Machine-learning estimates for materials that may not exist (not first-principles results):

ML-r2SCAN+rVV10 gives a film of Na(110) on CaO(001) (rock salt structure) (remark: this method failed a lab check) a work of separation of 0.33 J/m².

ML-r2SCAN+rVV10 gives a film of Re(0001) on NiSi₂(111) (fluorite structure) (remark: this method failed a lab check) a work of separation of 3.75 J/m².

ML-r2SCAN+rVV10 predicts that Zn(0001) on Ta-ended Ta2AlC(0001) (211 MAX structure) (remark: this method failed a lab check) has a work of separation of 3.49 J/m².

ML-r2SCAN+rVV10 predicts that a film of Co(0001) on IrSi(011) (MnP structure) (remark: this method failed a lab check) has a work of separation of 3.66 J/m².

ML-r2SCAN+rVV10 gives a film of W(110) on Ti₅Si₃(101̄0) (Mn5Si3 structure) (remark: this method failed a lab check) a work of separation of 4.90 J/m².

ML-r2SCAN+rVV10 gives a film of Ni(001) on CaZrO₃(001) (orthorhombic perovskite structure) (remark: this method failed a lab check) a work of separation of 1.74 J/m².

ML-r2SCAN+rVV10 gives a film of Ta(110) on Al-terminated V₂AlC(0001) (211 MAX structure) (remark: this method failed a lab check) a work of separation of 4.32 J/m².

ML-r2SCAN+rVV10 predicts that a film of Ga(010) on V₂O₅(001) (shcherbinaite structure) (remark: this method failed a lab check) has a work of separation of 1.07 J/m².